Rough figures, taken from calculations and perturbed at random

With approximate HSE06, we obtain for the +1 state of N_C–V_C pair in 3C-SiC a migration energy (in all three dimensions) of 4.63 eV.

Calculations on Al on Hf's site next to Ta on Hf's site in Hf0.5Zr0.5O2 in hafnia's polar orthorhombic form, with Hf and Zr in alternate (001) planes with approximate HSE06 yield a E(0/-1) − E_VBM of 4.8 eV.